Estimates, from a fitted model

Columns: ML-estimated thermal conductivity [W/(cm K)]; ML-estimated melting point [K]; ML-estimated polycrystalline Young's modulus [gigapascals]; ML-estimated Debye temperature [K]
Rb2TiAgCl7 is 0.0043, 700, 24.4, 174
La2Zr2S7 is 0.011, 1800, 90, 305
Ge2H6S is 0.044, 290, 15.0, 213
Ag3Lu(PO4)2 is 0.012, 1300, 78, 304
Mo1.25W0.75Se4 is 0.25, 1500, 85, 246
cubic Yb2BaTe4 [No. 227] is 0.009, 1600, 46.1, 157
CaGa2SnS6 is 0.013, 1200, 50, 263
BaGa2SnS6 is 0.009, 1300, 52, 251
LiNi3 is 0.64, 1300, 150, 414
SrPbAsSe3F is 0.0056, 920, 43.3, 183
BaSi3Ag6S10 is 0.0027, 1100, 42.5, 215
Ce0.4Ho0.6O1.85 is 0.054, 2500, 205, 425
Co0.42Y0.58Sb3 is 0.10, 1100, 94, 244
Cs8SiSe6 is 0.0044, 950, 15.6, 112
InSnMo2O8 is 0.038, 1300, 91, 343
Zr0.9Ti0.1CoSb is 0.12, 1900, 199, 393
Al2Ge is 0.41, 930, 90, 375
Sr0.18Cd0.82F2 is 0.015, 1300, 80, 318
Sr0.9072Ca0.1008Mg0.984Fe0.005Mn0.003C2O6 is 0.035, 1300, 103, 497
Mn4FeSb2Se10 [Pbcm] is 0.012, 1100, 48.1, 209
Cs3HoSb2 is 0.0065, 1100, 17.9, 111
NaGdTi2O6 is 0.020, 1900, 228, 561
Y0.5Ce0.5OSbSe2 is 0.008, 1300, 66, 213
rhombohedral BaGa2SnO6 [No. 146] is 0.030, 1900, 131, 391
SO2F2 is 0.017, 200, 12.7, 190
MgNbS2 is 0.056, 1900, 161, 450
KAg3S2 is 0.0047, 1100, 37.3, 190
Pb0.88Sn0.12S is 0.009, 1200, 69, 201
K0.22Sr0.78Fe2As2 is 0.025, 1500, 86, 266
BAs0.23N0.77 is 0.63, 1700, 443, 1083
La1.12In0.9Fe0.784Co0.196 is 0.014, 1100, 66, 206
TeH6C2O is 0.015, 360, 15.2, 219